| formula | space group | method | result |
|---|---|---|---|
| C3H9BCl3P | P21/c | ML-r2SCAN+rVV10 | electron effective mass mn* (density of states) 5.0 m₀ |
| Co-Ti-Ga compound Co2TiGa | Fm-3m, No. 225 | ML-DFT (r2SCAN) | transverse wave speed cT 3.73 km s⁻¹ |
| Cs2Sr3PuFeSO7 | P21, No. 4 | ML-r2SCAN and HSE06 | hydrostatic piezoelectric strain coefficient (magnitude) 2.13 pC/N |
| Ca5Ni6As (calcium nickel arsenide) | Immm, No. 71 | ML-DFT (r2SCAN) | vl 4.71 km s⁻¹ |